According to ML-DFT-r2SCAN, the (10-3) surface of As6BS3 (P21/m) has a surface energy of 0.09 J/m².